Neural-network predictions for possibly hypothetical materials (not calculations).

Formula  Symmetry  Theory  DOS at the Fermi level [per eV per atom]
tetragonal DyRu₂Si₂  #139  ML-DFT-r2SCAN  0.417
monoclinic AlSb₂Ga₈  #12  ML-DFT-r2SCAN  0.272
Tl4Ni6Rh9S16  R3m  ML-DFT-r2SCAN  0.324
Mg5NiIr6  Immm  ML-DFT-r2SCAN  0.564
LaSc2CP  Cmcm  ML-DFT-r2SCAN  0.496
cubic Mg₂AlZn₄InPt₄  #216  ML-DFT-r2SCAN  0.308
orthorhombic FrYCuS₃  #63  ML-r²SCAN+rVV10  0.618
orthorhombic Sr₂Zn₄Ni₁₀Ir  #71  ML-DFT-r2SCAN  0.77
orthorhombic Ir₄AlB₃  #47  ML-DFT-r2SCAN  0.256
trigonal Ca₃Pt₉B₂As  #164  ML-DFT-r2SCAN  0.251
orthorhombic NaPtGe  #44  ML-DFT-r2SCAN  0.299
hexagonal SrMg₃Al₂  #191  ML-DFT-r2SCAN  0.431
La8MgNi2  C2/m  ML-DFT-r2SCAN  0.97
triclinic Ca₂Zn₂Pt₅  #2  ML-DFT-r2SCAN  0.422
Sr6Mg23In  Fm-3m  ML-DFT-r2SCAN  0.547
Nb2MnB2  Im-3  ML-DFT-r2SCAN  0.446
rhombohedral Ca₂Pd₃Al₂  #160  ML-DFT-r2SCAN  0.439
hexagonal LaAu₂Zn₃  #191  ML-DFT-r2SCAN  0.456
tetragonal Sc₂TiGa₃Ni₄  #139  ML-DFT-r2SCAN  0.620
monoclinic Y₄Cr₉SiC₆  #8  ML-DFT-r2SCAN  0.417
Ba2SrCa  Immm  ML-DFT-r2SCAN  0.86
cubic NbCrPd₆  #217  ML-DFT-r2SCAN  0.462
tetragonal TiTa₅Rh₂  #115  ML-DFT-r2SCAN  0.470
rhombohedral Mg₃S₂  #166  ML-r²SCAN+rVV10  0.132
tetragonal PrOs₄B₄  #86  ML-DFT-r2SCAN  0.691
orthorhombic Ca₅Pd  #51  ML-DFT-r2SCAN  0.80
monoclinic Zr₂Ti₃Co₄  #14  ML-DFT-r2SCAN  0.82
orthorhombic La₃Os₈B₆  #69  ML-DFT-r2SCAN  0.669
cubic BaSr₃Cu  #221  ML-DFT-r2SCAN  0.706
Y6ThNi5Ge15  P-6m2  ML-DFT-r2SCAN  0.328
Ca2CuGa3  Cm  ML-DFT-r2SCAN  0.412
monoclinic Zr₈Co₂Pd  #12  ML-DFT-r2SCAN  0.82